Properties predicted by machine learning for known or invented materials:

crystal  space group  functional  predicted band-gap energy [eV]
Mn2NiAl  F-43m  ML-r2SCAN meta-GGA  0.00